* Zn6CF16 (I-43m): ML-r²SCAN shear modulus 20.5 GPa